# Predictions of a model fitted to DFT for possibly hypothetical materials (not simulated directly)

ML-r2SCAN+rVV10 with HSE06 band edges gives the P-6m2 TaN(10-10)/P2₁2₁2₁ BeO₂H₂(001) interface (remark: this method failed a lab check) an Ec − EF at the interface of 3.15 eV.

ML-HSE gives a Nb substitutional on Sn in barium tin sulfide Ba₃SnS₅ (#140) (remark: further charges may be stable) a trap level Et − Ev (0/+) of 1.60 eV.

ML-HSE predicts that C₈H₁₂Br₂N₅TeRe (#2) has an estimated VBM–CBM gap of 2.76 eV.

ML-r2SCAN with HSE06 band edges gives a Tb/ZnO(10-10) stack (remark: this method failed a lab check; 4f levels left out) an Ec − EF at the interface of -0.15 eV.

ML-r²SCAN predicts that amorphous SiO2/HfO2 with an oxide layer of 50% Gd and 50% Pr (remark: a learned potential made the glass; this method failed a lab check; the HfO2 is largely crystalline) has a ΔVth of -0.544 V.

ML-r²SCAN predicts that a-ZrO₂ with a CoLa metal gate (remark: a learned potential made the glass) has a W_sep (unrelaxed) of 3.03 J/m2.

ML-r²SCAN gives a (1 1 2) slab of strontium ruthenium oxide Sr₂RuO₄ (#142) a surface energy of 1.21 J/m2.

ML-r²SCAN gives the (103) surface of NaInGe (P4/nmm) a work function φ of 3.52 eV.

ML-r2SCAN+rVV10 with HSE06 band edges gives an Im-3 IrAs₃(110)/Pm-3m SrTiO₃(110) heterostructure, coincidence cell 3 a valence band offset ΔEv (positive if lower in SrTiO₃) of 3.37 eV.

ML-r²SCAN predicts that Sb2Mo2W2O17 (C2) has a formation energy from the elements of -1.93 eV atom⁻¹.

ML-r2SCAN+rVV10 gives a (2 0 -1) slab of K₂Tl₂SnPb₄I₁₀Cl₄ (#12) a surface energy of 0.19 J/m2.

ML-HSEsol predicts that the magnesium lead phosphide MgPbP₄ (#76) has a static dielectric constant ε0 of 15.8.